formula  symmetry  theory  result
Ba2AsCl  R-3, rhombohedral  ML-G0W0 with spin-orbit coupling  estimated band gap Eg 2.12 eV
Ba6Mg2Ru3MoO18  Cm, monoclinic  ML-DFT (r2SCAN)  effective mass of a hole (m*h) 8.5 m_0